Surrogate-model predictions

We ran ML-predicted HSE06 on one K atom in place of a host Ga atom paired with Sn substituting for Ga at nearest-neighbour distance in beta-Ga2O3 (C2/m) (remark: shallow levels aren't counted) and found that its transition level below conduction band (+1/0) is 3.05 eV.

When the W_Hf-Be_i pair in HfZrO4 (Pc) (an ordered alloy) is calculated with estimated HSE06, the binding energy with pair and constituents neutral is 0.72 eV.